Estimated by a model fitted to DFT

| Compound | Method | Remark | Separation work [J m⁻²] |
|---|---|---|---|
| Cmmm Ta5B6(010) on Fm-3m Rb2SnCl6(100) | ML-estimated r2SCAN+rVV10 | this method failed a lab check: work of separation | 0.4 |
| P6_3/mmc Ti2AlC(0001) on top of Fm-3m Pt(111) | ML-estimated r2SCAN+rVV10 | - | 6.2 |
| P63/mmc Cr2AlC(0001) on Pm-3m YMg(110) | ML-estimated r2SCAN+rVV10 | - | 3.4 |
| R-3c Ni3C(01-12) on top of P-31m CaSb2O6(11-20) | ML-estimated r2SCAN+rVV10 | this method failed a lab check: work of separation | 2.3 |
| I4/mmm TiH2(112) on top of P-3m1 Ni2In3(10-10) | ML-estimated r2SCAN+rVV10 | - | 2.6 |
| R-3m BaTiF6(10-10) on top of I4_1/a CaZnF4(001) | ML-estimated r2SCAN+rVV10 | - | 0.7 |
| F-43m ScAuSn(110) on top of Fd-3m Si(100) | ML-estimated r2SCAN+rVV10 | - | 2.3 |
| Pbcn Mo2C(101) on top of P4_2/mnm CrO2(110) | ML-estimated r2SCAN+rVV10 | - | 2.9 |